A fitted model's guesses for real and hypothetical materials (not simulated directly)

## Rb3Bi2Br6F3 (P-3m1)
ML-r2SCAN+rVV10 shifted to the HSE06 gap results
refractive index at 589 nm: 2.0

## triclinic Zn₄CrW₂SbO₁₂ (P1, triclinic)
ML-r2SCAN+U shifted to the HSE06 gap results
refractive index at 589 nm: 2.5

## monoclinic ordered Na₀.₆K₀.₄I (C2/m, monoclinic)
ML-r2SCAN+rVV10 shifted to the HSE06 gap results
refractive index at 589 nm: 1.8

## Na2CO3 (Cmc21)
ML-r2SCAN shifted to the HSE06 gap results
refractive index at 589 nm: 1.5

## Gd6H6Br2ClF9 (Cmce)
ML-r2SCAN+rVV10 shifted to the HSE06 gap results
refractive index at 589 nm: 1.8

## monoclinic Rb₂BiNpS₄ (P2/m, monoclinic)
ML-r2SCAN+rVV10 shifted to the HSE06 gap results
refractive index at 589 nm: 2.6

## rhombohedral NaSr₂InI₆ (R3, rhombohedral)
ML-r2SCAN+rVV10 shifted to the HSE06 gap results
refractive index at 589 nm: 2.0

## rhombohedral Am₂MgSnO₆ (R3, rhombohedral)
ML-r2SCAN shifted to the HSE06 gap + spin-orbit coupling results
refractive index at 589 nm: 2.3

## trigonal Na₄AgBr₅ (P3m1, trigonal)
ML-r2SCAN+rVV10 shifted to the HSE06 gap results
refractive index at 589 nm: 1.7

## Cr2Sn5O15 (P2/c)
ML-r2SCAN+U shifted to the HSE06 gap results
refractive index at 589 nm: 2.6

## triclinic Rb₄NaTl₂AgBr₄Cl₄ (P-1, triclinic)
ML-r2SCAN+rVV10 shifted to the HSE06 gap results
refractive index at 589 nm: 1.8

## monoclinic LiSb₂F₇ (P2₁/c, monoclinic)
ML-r2SCAN+rVV10 shifted to the HSE06 gap results
refractive index at 589 nm: 1.7

## Cs2MgZn2Te4 (Ibam)
ML-r2SCAN shifted to the HSE06 gap results
refractive index at 589 nm: 2.5

## trigonal KAl(SeO₄)₂ (P-3m1, trigonal)
ML-r2SCAN shifted to the HSE06 gap results
refractive index at 589 nm: 1.6

## monoclinic Lu₂B₄O₉ (C2, monoclinic)
ML-r2SCAN shifted to the HSE06 gap + spin-orbit coupling results
refractive index at 589 nm: 1.8

## triclinic C₅H₁₆Cl₂O₉P₂Ca (P-1, triclinic)
ML-r2SCAN+rVV10 shifted to the HSE06 gap results
refractive index at 589 nm: 1.6

## triclinic As₁₂H₁₆CdN₂O₁₀ (P-1, triclinic)
ML-r2SCAN+rVV10 shifted to the HSE06 gap results
refractive index at 589 nm: 2.0

## rhombohedral SbMgVBr₆ (R-3, rhombohedral)
ML-r2SCAN+U+rVV10 shifted to the HSE06 gap results
refractive index at 589 nm: 2.2

## AgNaZnTe2 (C2/m)
ML-r2SCAN+rVV10 shifted to the HSE06 gap results
refractive index at 589 nm: 3.1

## monoclinic Na₄PrSI₂F₁₅ (P2, monoclinic)
ML-r2SCAN shifted to the HSE06 gap results
refractive index at 589 nm: 1.6

## orthorhombic Rb₂PdS₂ (Cmcm, orthorhombic)
ML-r2SCAN+rVV10 shifted to the HSE06 gap results
refractive index at 589 nm: 2.5

## KCs2PaSe4 (P2/m)
ML-r2SCAN+rVV10 shifted to the HSE06 gap results
refractive index at 589 nm: 2.4

## trigonal In₂SnCSe₃ (P3m1, trigonal)
an ML model of an independent-particle absorption spectrum (r2SCAN, shifted to HSE06's gap) results
refractive index at 589 nm: 3.2

## triclinic Be₆VAgTe₆O₁₅ (P-1, triclinic)
ML-r2SCAN shifted to the HSE06 gap results
refractive index at 589 nm: 2.3

## rhombohedral Ba₃Ce₃MgNb₈CuO₂₄ (R-3m, rhombohedral)
ML-r2SCAN shifted to the HSE06 gap results
refractive index at 589 nm: 2.7

## BeRuTeO6 (P42nm)
ML-r2SCAN shifted to the HSE06 gap results
refractive index at 589 nm: 2.5

## C22H24Cl2N2Ag4 (P-1)
ML-r2SCAN+rVV10 shifted to the HSE06 gap results
refractive index at 589 nm: 1.9

## monoclinic GaSe₂ (P2₁, monoclinic)
ML-r2SCAN+rVV10 shifted to the HSE06 gap results
refractive index at 589 nm: 3.1

## HoP5O14 (P21/c)
ML-r2SCAN shifted to the HSE06 gap results
refractive index at 589 nm: 1.6

## monoclinic C₁₁H₇N (P2₁, monoclinic)
ML-r2SCAN+rVV10 shifted to the HSE06 gap results
refractive index at 589 nm: 2.1

## rhombohedral Bi₂MgSnO₆ (R3, rhombohedral)
ML-r2SCAN shifted to the HSE06 gap + spin-orbit coupling results
refractive index at 589 nm: 2.4

## triclinic C₁₂Li₁₂Cu₂Br₂O₁₀ (P-1, triclinic)
ML-r2SCAN+rVV10 shifted to the HSE06 gap results
refractive index at 589 nm: 1.9